In the case of B3 Ba4 O10 Y1 (Cm), the room-temperature ML-estimated linear thermal expansion coefficient is 15.6 10⁻⁶/K.